interface between titanium hydride and germanium(111) by ML-r2SCAN → interface energy per unit area 0.94 J m-2
interface between hafnium trialuminide and silicon(111), with In segregation by ML-r2SCAN → interface energy per unit area 1.18 J m-2
interface between Ru2Si and aluminum phosphide (001) by ML-r2SCAN → interface energy per unit area 0.96 J m-2
interface between erbium antimonide and silicon(110), with Sb segregation by ML-r2SCAN → interface energy per unit area 1.02 J m-2
interface between TiRu and indium arsenide (100) by ML-r2SCAN → interface energy per unit area 0.89 J m-2
HfC on Si(001), with segregated Cl by ML-r2SCAN → interface energy per unit area 1.12 J m-2
NiGe on 3C-SiC(001) by ML-r2SCAN → interface energy per unit area 1.66 J m-2
interface between Rh2Si and AlGaN2(000-1) by ML-r2SCAN → interface energy per unit area 2.15 J m-2
NiGa on CdZnTe2(110) by ML-r2SCAN → interface energy per unit area 0.99 J m-2
interface between ScGa and boron phosphide (001) by ML-r2SCAN → interface energy per unit area 0.38 J m-2
MgLa on AlGaSb2(001) by ML-r2SCAN → interface energy per unit area -1.62 J m-2
Hf on AlGaSb2(110) by ML-r2SCAN → interface energy per unit area 0.16 J m-2
interface between palladium monogermanide and zinc telluride (110) by ML-r2SCAN → interface energy per unit area 0.90 J m-2
Nb on BeTe(001) by ML-r2SCAN → interface energy per unit area 0.72 J m-2
interface between tantalum diboride and gallium nitride (000-1) by ML-r2SCAN → interface energy per unit area 0.08 J m-2
interface between PtGa2 and 4H-SiC(0001) by ML-r2SCAN → interface energy per unit area 1.64 J m-2
interface between NbCr2 and aluminum arsenide (110) by ML-r2SCAN → interface energy per unit area 1.05 J m-2
Ir on ZnTe(001) by ML-r2SCAN → interface energy per unit area 1.52 J m-2
interface between SrVO3 and 4H-SiC(000-1) by ML-r2SCAN → interface energy per unit area -1.76 J m-2
interface between cadmium and AlGaAs2(001) by ML-r2SCAN → interface energy per unit area 0.59 J m-2
interface between diyttrium carbide and silicon(111) by ML-r2SCAN → interface energy per unit area -0.39 J m-2
interface between YNi and Cd2SeTe(110) by ML-r2SCAN → interface energy per unit area -1.13 J m-2
interface between gadolinium monosilicide and β-Ga2O3(001) by ML-r2SCAN → interface energy per unit area -2.90 J m-2
interface between Hf2Ni and silicon(100) by ML-r2SCAN → interface energy per unit area -0.25 J m-2